{"compound": "interface between Ag and GaN (000-1)", "method": "ML-r²SCAN with HSE06 band edges", "remark": "this method failed a lab check", "Schottky barrier height for electrons [eV]": 2.5}
{"compound": "interface between Ti5Sn3 and ZnS (001)", "method": "ML-r²SCAN with HSE06 band edges", "remark": "this method failed a lab check", "Schottky barrier height for electrons [eV]": 1.0}
{"compound": "RhIn on β-Ga2O3(010)", "method": "ML-r²SCAN with HSE06 band edges", "remark": "this method failed a lab check", "Schottky barrier height for electrons [eV]": 0.9}
{"compound": "interface between Hf and AlGaN2 (000-1)", "method": "ML-r²SCAN with HSE06 band edges", "remark": "this method failed a lab check", "Schottky barrier height for electrons [eV]": 1.0}
{"compound": "interface between Sn4As3 and GaN (000-1)", "method": "ML-r²SCAN with HSE06 band edges", "remark": "this method failed a lab check", "Schottky barrier height for electrons [eV]": 1.2}
{"compound": "interface between Au3Cu and ZnO (000-1)", "method": "ML-r²SCAN with HSE06 band edges", "remark": "this method failed a lab check", "Schottky barrier height for electrons [eV]": 0.9}
{"compound": "MoN on β-Ga2O3(001)", "method": "ML-r²SCAN with HSE06 band edges", "remark": "this method failed a lab check", "Schottky barrier height for electrons [eV]": 0.4}
{"compound": "interface between ScSe and InGaP2 (110)", "method": "ML-r²SCAN with HSE06 band edges", "remark": "this method failed a lab check", "Schottky barrier height for electrons [eV]": 0.8}
{"compound": "interface between Ti and 4H-SiC (0001)", "method": "ML-r²SCAN with HSE06 band edges", "remark": "this method failed a lab check", "Schottky barrier height for electrons [eV]": 1.2}
{"compound": "interface between Nb3Te and Si (111)", "method": "ML-r²SCAN with HSE06 band edges", "remark": "this method failed a lab check", "Schottky barrier height for electrons [eV]": 0.4}
{"compound": "interface between HfPd3 and Si (001)", "method": "ML-r²SCAN with HSE06 band edges", "remark": "this method failed a lab check", "Schottky barrier height for electrons [eV]": 0.5}
{"compound": "interface between Ta2Si and H-terminated diamond (001)", "method": "ML-r²SCAN with HSE06 band edges", "remark": "this method failed a lab check", "Schottky barrier height for electrons [eV]": 4.9}
{"compound": "interface between ScAu and H-terminated diamond (001)", "method": "ML-r²SCAN with HSE06 band edges", "remark": "this method failed a lab check", "Schottky barrier height for electrons [eV]": 4.5}
{"compound": "interface between Ti3Ir and H-terminated diamond (110)", "method": "ML-r²SCAN with HSE06 band edges", "remark": "this method failed a lab check", "Schottky barrier height for electrons [eV]": 4.8}
{"compound": "interface between CoGa3 and InAlP2 (001)", "method": "ML-r²SCAN with HSE06 band edges", "remark": "this method failed a lab check", "Schottky barrier height for electrons [eV]": 1.1}
{"compound": "Ni2In on N-terminated diamond(111)", "method": "ML-r²SCAN with HSE06 band edges", "remark": "this method failed a lab check", "Schottky barrier height for electrons [eV]": 0.7}